Estimated by a model fitted to DFT

Task: estimate the ML-HSE06 result for a nearest-neighbor Sr_{Sc}–Be_{Sc} pair in cubic scandium oxide (remark: shallow levels aren't counted).
Answer: Ec − ε(−/2−) 4.06 eV

Task: estimate the ML-predicted r2SCAN result for the Mg–vacancy pair moving on the Ti sublattice in C54 titanium disilicide.
Answer: migration barrier 3.77 eV

Task: estimate the ML-HSE06 result for Na on Hf's site next to Ni on Hf's site in HfO2 (Pca21) (remark: shallow levels aren't counted).
Answer: ε(4−/5−) − Ev 2.3 eV

Q: What does ML-estimated HSE06 give for a nearest-neighbor P_{N}–Cu_{Ga} pair in alpha-gallium nitride?
A: The association energy (Fermi energy at the conduction band edge, isolated defects minus complex) is 0.35 eV.

Q: What does ML-estimated HSE06 give for a nearest-neighbor Cuᵢ–Re_{Ga} pair in β-gallium oxide (No. 12) (remark: shallow levels aren't counted)?
A: The ε(+/−) − Ev is 4.03 eV.

Q: What does ML-predicted HSE06 give for Hf on Si's site next to P on Si's site in 4H-SiC (P63mc)?
A: The association energy (neutral defects, isolated defects minus complex) is 0.05 eV.

Task: estimate the ML-predicted r2SCAN result for Crᵢ migration in hexagonal boron nitride (q=+2).
Answer: migration barrier 0.45 eV

Task: estimate the ML-predicted r2SCAN result for Sᵢ migration in rutile germanium dioxide (q=+2).
Answer: migration barrier 1.6 eV

Task: estimate the surrogate r2SCAN result for Ge migration by the interstitial mechanism in ZrO2 (P21/c) (monoclinic, charge -2).
Answer: migration barrier 1.99 eV

Q: What does estimated HSE06 give for As on O's site next to Nb on Si's site in alpha-quartz SiO2 (P3221)?
A: The association energy (As_{O}′ + Nb_{Si}′ -> (As_{O}-Nb_{Si})′′, isolated defects minus complex) is 0.33 eV.

Task: estimate the ML-estimated r2SCAN result for the Ni–vacancy pair moving on the Ge sublattice in diamond-cubic germanium (q=+1).
Answer: migration barrier 0.84 eV

Q: What does surrogate HSE06 give for a nearest-neighbor P_{Si}–Ca_{Si} pair in zircon (ZrSiO₄)?
A: The association energy (neutral defects, isolated defects minus complex) is 4.86 eV.